Estimates, from a fitted model

# ML-estimated bulk modulus K [gigapascals]
Tb2Ga4O9 | 180
SmYb2O4 | 140
Y2GaC | 90
YZn0.82Sb0.18 (space group Pm-3m) | 63
Nb0.1Mo0.9 | 260
Sc0.0539In0.4851Nb3Te4 (space group P63/m, no. 176) | 73
RbCr(SiO3)2 | 100
FeSm2S4 | 78
CdH2TeO5 | 74
MnN2Cl8 | 11
Yb2C13 | 150
HgSe2 | 47
LaSnInAs2 (space group P4/nmm, no. 129) | 62
TlRhF6 | 34
LiGd2SbAs6O21 | 77
Ti2.512Hf0.628Al0.804Si0.056 | 110